Estimated by a model fitted to DFT

Calculations on Al_Si-O_i in β-silicon carbide with ML-HSE06 hybrid DFT yield a binding energy (positive if they attract) (Al_Si(0) + O_i(+1) → Al_Si–O_i(+1)) of 1.07 eV.

With estimated HSE06 hybrid DFT, we obtain for a vacancy of Hf next to interstitial O in monoclinic HfO2 (P21/c) a binding energy (positive if they attract) (Fermi level at mid-gap) of 0.54 eV.